Compound	Space group	System	Functional	Valence band maximum below the vacuum level [eV]
ZnLaGaO4	Pnma	(121) surface	ML-DFT-r2SCAN	5.80
calcium metasilicate	No. 221	(2 1 1) slab	ML-DFT-r2SCAN	6.80
ScAsS3	No. 62	(1 0 1) slab	ML-r2SCAN+rVV10	5.43
CaFeO2I	No. 1	(0 0 1) slab	ML-DFT-r2SCAN	6.24
PO2	No. 14	(1 1 0) slab	ML-DFT-r2SCAN	7.43
Ca3Te2Se	No. 164	(10-12) slab	ML-r2SCAN+rVV10	4.74
KNaGa2O4	No. 82	(1 0 0) slab	ML-DFT-r2SCAN	5.32
LiNiZrO4	No. 74	(1 0 0) slab	ML-DFT-r2SCAN	5.65
rubidium thiocyanate	No. 62	(1 2 1) slab	ML-DFT-r2SCAN	5.73
SrCaTe2	No. 123	(1 1 0) slab	ML-DFT-r2SCAN	4.72
sodium aluminium diphosphate	No. 14	(1 0 -2) slab	ML-DFT-r2SCAN	7.22
Rb4P2Te9	No. 15	(0 1 0) slab	ML-DFT-r2SCAN	4.24
MgAl2Sn3S10	No. 38	(0 1 3) slab	ML-DFT-r2SCAN	6.29
SrPtPoO6	No. 149	(11-22) slab	ML-DFT-r2SCAN	5.85
Sr2Zr2TiGa6O17	No. 8	(0 1 0) slab	ML-DFT-r2SCAN	6.36
AgTaO(SeO3)2	No. 63	(1 3 0) slab	ML-DFT-r2SCAN	5.47
C4H7N5O	No. 2	(0 0 1) slab	ML-r2SCAN+rVV10	6.05
Si2As2O7	No. 13	(0 1 0) slab	ML-DFT-r2SCAN	6.93
RaGaSiH	No. 156	(11-20) slab	ML-DFT-r2SCAN	3.45
ZnScGaS4	No. 82	(1 0 0) slab	ML-DFT-r2SCAN	6.75
C10H8ClN3O2Zn	No. 2	(1 1 1) slab	ML-r2SCAN+rVV10	6.26
SrCd2BeO4	I-42m	(102) surface	ML-DFT-r2SCAN	4.92
Ba2Sr3H4F6	Cm	(001) surface	ML-DFT-r2SCAN	5.02
β-hafnium oxide phosphate	-	(0 4 1) slab	ML-DFT-r2SCAN	7.52
UInGaN4	No. 14	(0 0 1) slab	ML-DFT-r2SCAN	5.25
Cs2GaTe2I	No. 119	(1 1 2) slab	ML-DFT-r2SCAN	4.56
Mg2MnWO6	No. 146	(0001) slab	ML-DFT-r2SCAN	4.25
KHf4Ta2N9	P-1	(001) surface	ML-DFT-r2SCAN	3.37
Y2O2(SeO3)	No. 14	(1 0 -2) slab	ML-DFT-r2SCAN	6.40
Cs3KF4	No. 65	(0 1 0) slab	ML-r2SCAN+U	5.63
Sr2SnSe3F2	Pnma	(100) surface	ML-DFT-r2SCAN	5.43
FrCsP2I3Br3	No. 2	(0 1 1) slab	ML-r2SCAN+rVV10	5.76